1. Ra₂Na₃VCdP₂O₁₂ (space group Pm): ML-DFT-r2SCAN electronic permittivity by r2SCAN 2.95
2. Lu₂MgO₄ (space group I4/mmm): ML-DFT-HSE06 electronic permittivity 3.78
3. Ba₃Al₃NbSi₂O₁₄ (space group P321): ML-DFT-HSE06 electronic permittivity 3.06
4. HgZnS₂ (space group Pna2₁): ML-r2SCAN and r2SCAN+rVV10 electronic permittivity 6.84
5. Rb₂CoS₂ (space group Ibam): ML-r2SCAN+rVV10 and HSE06 electronic permittivity 3.70
6. SrAsP (space group C2): ML-DFT-r2SCAN electronic permittivity 10.4
7. BeTaBO5 (space group P4/nmm): ML-DFT-r2SCAN electronic permittivity 3.98
8. ferroelectric KH₂PO₄: ML-DFT-r2SCAN electronic permittivity 2.24
9. Fr₂AmTe₃O₁₂ (space group R-3m): ML-HSE06, on the structure from r2SCAN electronic permittivity in HSE06 3.79
10. SrGa2Te2Se2 (space group Cccm): ML-DFT-HSE06 electronic permittivity 6.64
11. MgZn3Cu3HgF16 (space group C2/c): ML-r2SCAN and HSE06 electronic permittivity 2.37
12. Ho₂Si(PO₄)₂(P₂O₇) (space group P2₁2₁2): ML-DFT-r2SCAN electronic permittivity 2.61
13. SrTi₈O₁₆ (space group P-1): ML-r2SCAN+U and HSE06 electronic permittivity 5.28
14. Li2BeLa2O5 (space group C2/c): ML-DFT-r2SCAN electronic permittivity 4.21
15. SrMgSi₂O₆ (space group C2/c): ML-DFT-r2SCAN electronic permittivity 2.84
16. Li3Y3SnF16 (space group P-4): ML-DFT-r2SCAN electronic permittivity 2.24
17. K₂HI₂O₆Cl (space group Pca2₁): ML-DFT-r2SCAN electronic permittivity 3.13
18. MnCo₂Se₄ (space group Fd-3m): ML-DFT-HSE06 electronic permittivity 11.5
19. Li₂MnWO₆ (space group R3): ML-DFT-r2SCAN electronic permittivity by r2SCAN 6.95
20. Zn₂Fe₂Tc₂O₉ (space group P-3c1): ML-PBE0 electronic permittivity 6.03
21. CuZnTa₂O₇ (space group Pc): ML-DFT-HSE06 electronic permittivity 4.59
22. PdSnF₆ (space group R-3): ML-r2SCANh electronic permittivity 2.45
23. NaPS₂ (space group R-3m): ML-DFT-r2SCAN electronic permittivity 5.86
24. CaSn3Te4 (space group Pm): ML-HSE06, on the structure from r2SCAN electronic permittivity in HSE06 19.6